K$_{5}$AtCl$_{4}$ (R-3m, no. 166) | ML-r²SCAN+rVV10 | E$_{CB2}$ − E$_{CB1}$ 1.30 eV
GeNbSbO$_{5}$ (P2$_{1}$, no. 4) | ML-r²SCAN+rVV10 | E$_{CB2}$ − E$_{CB1}$ 0.15 eV